Machine-learning estimates, not calculations

Task: estimate the ML-hybrid DFT (HSE06) result for a pair made of O-site S and Sn-site Cu in cassiterite (SnO2).
Answer: binding energy (positive if they attract) (Cu_Sn(-1) + S_O(+4) → Cu_Sn–S_O(+3)) 5.11 eV

Task: estimate the ML-hybrid DFT (HSE06) result for a pair made of Sb-site Si and Ga-site Nb in zinc-blende GaSb.
Answer: binding energy (positive if they attract) (Fermi level at the conduction band's bottom) 0.01 eV

Task: estimate the ML-hybrid DFT (HSE06) result for Ca on Si's site next to F on O's site in alpha-quartz SiO2 (P3221).
Answer: binding energy (positive if they attract) (Ca_Si(-1) + F_O(+1) → Ca_Si–F_O(0)) 3.25 eV

Task: estimate the surrogate hybrid DFT (HSE06) result for a pair made of a Se vacancy defect and Zn-site Nb in zinc-blende ZnSe (F-43m).
Answer: binding energy (positive if they attract) (Nb_Zn(-1) + v_Se(0) → Nb_Zn–v_Se(-1)) 1.3 eV

Task: estimate the estimated hybrid DFT (HSE06) result for a pair made of Zn-site Sr and Zn-site Cu in wurtzite ZnO (P63mc).
Answer: binding energy (positive if they attract) (Cu_Zn(0) + Sr_Zn(0) → Cu_Zn–Sr_Zn(0)) 0.11 eV

Task: estimate the ML-estimated hybrid DFT (HSE06) result for a pair made of a substitutional In impurity and a substitutional Al impurity in diamond-cubic Ge.
Answer: binding energy (positive if they attract) (between neutral defects) -0.12 eV

Task: estimate the estimated hybrid DFT (HSE06) result for a pair made of In-site Sc and In-site Mo in bixbyite In2O3.
Answer: binding energy (positive if they attract) (between neutral defects) 0.05 eV

Task: estimate the ML-hybrid DFT (HSE06) result for Ga on Cd's site next to interstitial K in zinc-blende CdTe (F-43m).
Answer: binding energy (positive if they attract) (Ga_Cd(+1) + K_i(+1) → Ga_Cd–K_i(+2)) -0.27 eV

Q: What does estimated hybrid DFT (HSE06) give for As on Ga's site next to interstitial Li in zinc-blende GaAs (F-43m)?
A: The binding energy (positive if they attract) (As_Ga(0) + Li_i(+1) → As_Ga–Li_i(+1)) is 0.32 eV.

Task: estimate the estimated hybrid DFT (HSE06) result for P on Si's site next to interstitial N in zinc-blende SiGe (F-43m) (an ordered alloy).
Answer: binding energy (positive if they attract) (P_Si(+1) + N_i(-1) → P_Si–N_i(0)) 0.71 eV

Task: estimate the ML-hybrid DFT (HSE06) result for a pair made of B-site Sn and B-site Mg in c-BN.
Answer: binding energy (positive if they attract) (Mg_B(0) + Sn_B(+1) → Mg_B–Sn_B(+1)) 0.49 eV

Task: estimate the ML-predicted hybrid DFT (HSE06) result for a pair made of an O vacancy defect and Al-site Be in corundum (Al2O3).
Answer: binding energy (positive if they attract) (between neutral defects) 3.97 eV

Task: estimate the ML-hybrid DFT (HSE06) result for a pair made of Si-site Zn and C-site O in 4H-SiC (P63mc).
Answer: binding energy (positive if they attract) (O_C(+2) + Zn_Si(-2) → O_C–Zn_Si(0)) 3.33 eV

Q: What does ML-hybrid DFT (HSE06) give for a pair made of the Cr interstitial and Zr-site Be in zircon (ZrSiO4)?
A: The binding energy (positive if they attract) (Be_Zr(-1) + Cr_i(+3) → Be_Zr–Cr_i(+2)) is 3.53 eV.

Task: estimate the ML-estimated hybrid DFT (HSE06) result for a pair made of S-site C and W-site Al in 2H-WS2.
Answer: binding energy (positive if they attract) (between neutral defects) 0.35 eV

Task: estimate the ML-hybrid DFT (HSE06) result for Li on Ga's site next to Sc on Ga's site in beta-Ga2O3 (C2/m).
Answer: binding energy (positive if they attract) (Li_Ga(-1) + Sc_Ga(0) → Li_Ga–Sc_Ga(-1)) 0.14 eV

Q: What does surrogate hybrid DFT (HSE06) give for Fe on Al's site next to Te on N's site in wurtzite AlN (P63mc)?
A: The binding energy (positive if they attract) (Fe_Al(0) + Te_N(+1) → Fe_Al–Te_N(+1)) is 0.64 eV.

Task: estimate the ML-estimated hybrid DFT (HSE06) result for a pair made of the H interstitial and O-site C in B1 MgO.
Answer: binding energy (positive if they attract) (between neutral defects) 4.64 eV

Task: estimate the ML-hybrid DFT (HSE06) result for a pair made of In-site Si and In-site Na in CuAu-I ordered InGaAs2 (P-4m2) (atomically ordered alloy).
Answer: binding energy (positive if they attract) (Fermi level at mid-gap) 0.65 eV

Task: estimate the ML-estimated hybrid DFT (HSE06) result for a pair made of the H interstitial and the C interstitial in bixbyite Sc2O3.
Answer: binding energy (positive if they attract) (C_i(-1) + H_i(+1) → C_i–H_i(0)) 1.43 eV

Q: What does ML-estimated hybrid DFT (HSE06) give for C on O's site next to interstitial Cu in hexagonal La2O3 (P-3m1)?
A: The binding energy (positive if they attract) (C_O(+6) + Cu_i(+1) → C_O–Cu_i(+7)) is -0.15 eV.

Task: estimate the ML-hybrid DFT (HSE06) result for a pair made of a P vacancy defect and P-site O in zinc-blende InP.
Answer: binding energy (positive if they attract) (between neutral defects) 1.03 eV

Task: estimate the ML-hybrid DFT (HSE06) result for a pair made of a substitutional Ge impurity and a substitutional Cl impurity in diamond cubic Si (Fd-3m).
Answer: binding energy (positive if they attract) (Cl_Si(+3) + Ge_Si(0) → Cl_Si–Ge_Si(+3)) 0.14 eV

Q: What does estimated hybrid DFT (HSE06) give for a pair made of Si-site Ta and a Si-on-Hf antisite in hafnon (HfSiO4)?
A: The binding energy (positive if they attract) (Fermi level at the valence band's top) is 0.04 eV.

Q: What does surrogate hybrid DFT (HSE06) give for a pair made of the Mn interstitial and La-site Nb in rhombohedral LaAlO3 (R-3c)?
A: The binding energy (positive if they attract) (Nb_La(+2) + Mn_i(+4) → Nb_La–Mn_i(+6)) is -0.48 eV.

Q: What does ML-predicted hybrid DFT (HSE06) give for a pair made of the N interstitial and Hf-site Si in orthorhombic HfO2 (Pca21)?
A: The binding energy (positive if they attract) (Fermi level at the host's own trapped hole's level) is 1.44 eV.

Task: estimate the ML-hybrid DFT (HSE06) result for a pair made of the Cu interstitial and Zr-site Sr in baddeleyite (ZrO2).
Answer: binding energy (positive if they attract) (Sr_Zr(-2) + Cu_i(+2) → Sr_Zr–Cu_i(0)) 1.05 eV

Task: estimate the estimated hybrid DFT (HSE06) result for a pair made of the Fe interstitial and a substitutional Sc impurity in cubic diamond (C).
Answer: binding energy (positive if they attract) (Sc_C(-1) + Fe_i(0) → Sc_C–Fe_i(-1)) 1.41 eV

Task: estimate the ML-hybrid DFT (HSE06) result for a pair made of Se-site P and Se-site Ga in 2H-WSe2.
Answer: binding energy (positive if they attract) (Ga_Se(-1) + P_Se(-1) → Ga_Se–P_Se(-2)) -0.16 eV

Task: estimate the ML-estimated hybrid DFT (HSE06) result for a pair made of Hf-site Si and Hf-site Ge in monoclinic HfZrO4 (Pc) (atomically ordered alloy).
Answer: binding energy (positive if they attract) (Ge_Hf(0) + Si_Hf(0) → Ge_Hf–Si_Hf(0)) 0.65 eV

Q: What does estimated hybrid DFT (HSE06) give for a pair made of Si-site Zn and Si-site Ge in β-Si3N4?
A: The binding energy (positive if they attract) (Fermi level at the valence band's top) is 0.08 eV.

Task: estimate the surrogate hybrid DFT (HSE06) result for Fe on Ga's site next to interstitial Na in wurtzite GaN (P63mc).
Answer: binding energy (positive if they attract) (Fe_Ga(0) + Na_i(+1) → Fe_Ga–Na_i(+1)) 0.07 eV